Values estimated by a neural network for possibly hypothetical materials (not calculations).

formula & method & remark & n-type barrier height [eV] \\
\hline
Ni$_3$Si/AlGaAs$_2$(001) interface & ML-r²SCAN with HSE06 band edges & this method failed a lab check & 0.94 \\
Ti3AlC2 on β-Ga2O3(100) & ML-r²SCAN with HSE06 band edges & this method failed a lab check & 0.02 \\
Ti/4H-SiC(0001) interface & ML-r²SCAN with HSE06 band edges & this method failed a lab check & 1.22 \\
Pd$_2$Ga/AlN(000$\bar{1}$) interface & ML-r²SCAN with HSE06 band edges & this method failed a lab check & 3.65 \\
NbCrN/AlN(0001) interface & ML-r²SCAN with HSE06 band edges & this method failed a lab check & 2.95 \\
Ta3B4 on AlN(0001) & ML-r²SCAN with HSE06 band edges & this method failed a lab check & 2.83 \\
Ti5Sn3 on InAlAs2(110) & ML-r²SCAN with HSE06 band edges & this method failed a lab check & 0.41 \\
VPd$_3$/Si(001) interface, with segregated Pt & ML-r²SCAN with HSE06 band edges & this method failed a lab check & 0.71 \\
Pt$_2$Sn$_3$/H-terminated diamond(001) interface & ML-r²SCAN with HSE06 band edges & this method failed a lab check & 4.91 \\
TiSe on 4H-SiC(000-1) & ML-r²SCAN with HSE06 band edges & this method failed a lab check & 1.52 \\
AuSn/Si(110) interface, with segregated C & ML-r²SCAN with HSE06 band edges & this method failed a lab check & 0.67 \\
Pt/N-terminated diamond(001) interface & ML-r²SCAN with HSE06 band edges & this method failed a lab check & 3.24 \\
MoB on AlGaN2(0001) & ML-r²SCAN with HSE06 band edges & this method failed a lab check & 2.24 \\
Pd$_3$P/CdZnTe$_2$(110) interface & ML-r²SCAN with HSE06 band edges & this method failed a lab check & 0.67 \\
Pt$_3$Zn/c-BN(001) interface & ML-r²SCAN with HSE06 band edges & this method failed a lab check & 3.57 \\
CaAg/Ga$_2$AsSb(110) interface & ML-r²SCAN with HSE06 band edges & this method failed a lab check & 0.04 \\
MoSi2 on H-terminated diamond(001) & ML-r²SCAN with HSE06 band edges & this method failed a lab check & 4.91 \\
YPt$_2$/β-Ga$_2$O$_3$(001) interface & ML-r²SCAN with HSE06 band edges & this method failed a lab check & 0.11 \\
ZrB$_{12}$/Si(111) interface & ML-r²SCAN with HSE06 band edges & this method failed a lab check & 0.41 \\
ScPd/SiGe(110) interface & ML-r²SCAN with HSE06 band edges & this method failed a lab check & 0.52 \\
Ca$_2$In/ZnO(0001) interface & ML-r²SCAN with HSE06 band edges & this method failed a lab check & -0.19 \\
VAu$_2$/c-BN(001) interface & ML-r²SCAN with HSE06 band edges & this method failed a lab check & 3.12 \\
LuB$_2$/c-BN(001) interface & ML-r²SCAN with HSE06 band edges & this method failed a lab check & 2.92 \\
CoSn$_2$/H-terminated diamond(110) interface & ML-r²SCAN with HSE06 band edges & this method failed a lab check & 4.91 \\